Surrogate-model predictions

| formula | space group | case | theory | result |
|---|---|---|---|---|
| alpha-Al2O3 | R-3c | first-neighbour pair formed by substitutional Mn on the Al site and O at a site normally held by Al | ML-estimated HSE06 | binding energy (positive if they attract) (Mn_Al(-1) + O_Al(-1) → Mn_Al–O_Al(-2)) 0.84 eV |
| hexagonal La2O3 | - | 1NN complex of a vacancy left by a missing La atom with substitutional Ga on the La site | surrogate HSE06 | binding energy at E_F = mid-gap 0.29 eV |
| monoclinic HfO2 | P21/c | complex of a carbon atom occupying an oxygen site and a phosphorus atom occupying a hafnium site | estimated HSE06 | binding energy (positive if they attract) (C_O(+6) + P_Hf(+1) → C_O–P_Hf(+7)) 0.36 eV |
| wurtzite GaN | - | iron atom at an interstitial site beside a F_N substitution | ML-HSE06 | binding energy of the complex formed via F_N(0) + Fe_i(+1) → F_N–Fe_i(+1) 0.77 eV |
| β-Ga2O3 | C2/m | nearest-neighbor pair of Sc replacing a Ga atom and Fe in place of one Ga atom | surrogate HSE06 | association energy for Fe_Ga(0) + Sc_Ga(0) → Fe_Ga–Sc_Ga(0) 0.03 eV |
| crystalline InGaZnO4, with Ga and Zn ordered in rows | - | Mg on Zn's site next to Sr on Ga's site | ML-estimated HSE06 | binding energy (positive if they attract) (Mg_Zn(0) + Sr_Ga(0) → Mg_Zn–Sr_Ga(0)) 0.02 eV |
| wurtzite AlN | - | nearest-neighbour configuration of substitutional Y on the Al site and the Li_i defect | surrogate HSE06 | E_B (neutral) 0.43 eV |
| 2H-MoS2 | P63/mmc | F-on-S substitution and the Ba-on-Mo substitution side by side | ML-predicted HSE06 | binding energy evaluated at mid-gap 2.16 eV |
| HfZrO4 | Pc | Ga substituting for Zr next to Zn substituting for Hf, an ordered alloy | surrogate HSE06 | binding energy (positive if they attract) (Ga_Zr(+1) + Zn_Hf(+1) → Ga_Zr–Zn_Hf(+2)) 0.78 eV |
| alpha-Ge | - | vacant Ge site directly beside substitutional Bi on the Ge site | ML-estimated HSE06 | binding energy (positive if they attract) (Fermi level at the conduction band's bottom) 1.75 eV |
| zinc-blende SiGe | F-43m | Cd at a site normally held by Ge immediately neighbouring P occupying one Si site, an ordered alloy | ML-estimated HSE06 | binding energy (positive if they attract) (Cd_Ge(-1) + P_Si(+1) → Cd_Ge–P_Si(0)) 0.9 eV |
| antiferrodistortive SrTiO3 | - | Sn on Ti's site next to a vacancy of Sr | surrogate HSE06 | binding energy (attraction positive) for Sn_Ti(0) + v_Sr(-2) → Sn_Ti–v_Sr(-2) -0.16 eV |
| 4H-SiC | P63mc | Al on C's site next to P on Si's site | ML-HSE06 | stabilization energy of the pair in Al_C(0) + P_Si(+1) → Al_C–P_Si(+1) 0.94 eV |
| diamond cubic Si | Fd-3m | one Ni atom in an interstitial position immediately neighbouring an extra Co atom between lattice sites | ML-HSE06 | fixed-charge binding energy (q = 0) 0.18 eV |
| cubic BN | - | S on N's site next to interstitial Li | ML-HSE06 | binding energy of the +2 complex -0.92 eV |
| β-Si3N4 | - | Mg atom occupying a Si site next to Se replacing a N atom | ML-HSE06 | binding energy (positive if they attract) (between neutral defects) 5.7 eV |
| monoclinic ZrO2 | P21/c | magnesium replacing a zirconium atom next to an yttrium atom occupying a zirconium site | ML-HSE06 | binding energy in the neutral charge state 0.94 eV |
| low quartz (SiO2) | - | nearest-neighbour configuration of Se at a site normally held by O and interstitial F | ML-HSE06 | fixed-charge binding energy for Se_O(0) + F_i(-1) → Se_O–F_i(-1) 0.51 eV |
| zinc-blende BAs | - | As in place of one B atom next to Zn substituting for B | surrogate HSE06 | defect-pair binding energy for As_B(+1) + Zn_B(-1) → As_B–Zn_B(0) 0.47 eV |
| cubic Y2O3 | Ia-3 | Te_O-Cl_i pair | estimated HSE06 | binding energy (positive if they attract) (Fermi level at mid-gap) 0.61 eV |
| bixbyite In2O3 | - | Be at an In site paired with a H_i interstitial | estimated HSE06 | binding energy (attraction positive) for Be_In(-1) + H_i(+1) → Be_In–H_i(0) 1.11 eV |
| quartz-type GeO2 | - | Cd on Ge's site next to Ta on Ge's site | ML-predicted HSE06 | Fermi-level-dependent binding energy at mid-gap 1.71 eV |
| wurtzite ZnO | - | Ta on Zn's site next to Zn on O's site | ML-estimated HSE06 | binding energy (positive if they attract) (Fermi level at mid-gap) -0.39 eV |
| diamond (C) | - | complex of germanium replacing a carbon atom and zinc in place of one carbon atom | estimated HSE06 | pair binding energy at total charge +1 1.49 eV |